The (01-18) face of NbHf3C2N2 in R-3m was studied in ML-RPBE, where its RPBE adsorption energy of H equals -0.18 eV. Within an ML model of a dielectric-dependent hybrid + spin-orbit coupling, the KNbxSb1−xO3 (x = 0.5)/LaxBi1−xScO3 (x = 0.5) interface (substrate: SrTiO3(001)) (remark: this method failed a lab check) is found to have an E_c(La0.5Bi0.5ScO3) - E_c(KNb0.5Sb0.5O3) of 0.27 eV. Within ML-r2SCAN+rVV10, Y4P3Se in R-3m is found to have an enthalpy of formation of -2.02 eV atom⁻¹. amorphous Sb24Se18Si45S13 was studied in ML-DFT-HSE06 (remark: a learned potential made the glass), where its predicted bandgap energy with band tails omitted equals 1.77 eV. Within ML-r2SCAN+rVV10 with HSE06 band edges, Rh (001) bonded to rock salt-type KCl (001) is found to have an n-SBH of 2.60 eV. crystalline Mg3Y in contact with a-HfO2, with 4.5 interfacial O atoms per nm² was studied in ML-DFT-r2SCAN (remark: a learned potential made the glass), where its rigid work of separation equals 3.27 J/m². Cd2CGeS4 in I-4 was studied in ML-DFT-r2SCAN, where its average lattice thermal conductivity κ_L at 300 K without isotope scattering (Boltzmann transport equation, r2SCAN) equals 2.12 W m-1 K-1. BaCaZnAs2 in Cmc21 was studied in ML-r2SCAN and r2SCAN+rVV10, where its optical dielectric constant equals 9.5. Within ML-r2SCAN+rVV10, glassy Ge0.28Te0.43Se0.29 (remark: a learned potential made the glass) is found to have a ΔE_form of -0.04 eV atom⁻¹. Within ML-r2SCAN+rVV10, the (001) face of TlIO4 in I41/a is found to have a valence band maximum below the vacuum level of 7.36 eV. Sn3Te2Se in C2/c was studied in ML-r2SCAN+rVV10, where its enthalpy of formation equals -0.31 eV atom⁻¹. Interstitial Nb in ZnGa2Te4 in I-4 (in the growth that favours it most) was studied in ML-r2SCAN+rVV10 with HSE06 band edges (remark: further charges may be stable), where its ΔH_f (E_F = E_VBM + E_g/2) equals 2.56 eV. Within ML-r2SCAN+rVV10 with HSE06 band edges, a ZrRu (110)/InP (110) Schottky contact (remark: this method failed a lab check) is found to have an n-SBH of 0.11 eV. the BaxSr1−xTiO3 (x = 0.5)/LaxY1−xScO3 (x = 0.5) interface (substrate: Ba0.5Sr0.5TiO3(001)) was studied in an ML model of a dielectric-dependent hybrid + spin-orbit coupling (remark: this method failed a lab check), where its E_v(Ba0.5Sr0.5TiO3) - E_v(La0.5Y0.5ScO3) equals 0.31 eV. Cu15K13Te14 in P3 was studied in ML-DFT-r2SCAN, where its enthalpy of formation equals -0.65 eV atom⁻¹. Within ML-DFT-r2SCAN, ZnMnS3 in P21/m is found to have an elastic shear modulus of 21.3 GPa.